Calculated results with some random noise added

approximate HSE06 gives the Ge-Hf pair (Ge_Al–Hf_Al) in alpha-aluminium oxide a complex binding energy (E_F = E_v + E_g/2, positive = bound) of -0.34 eV.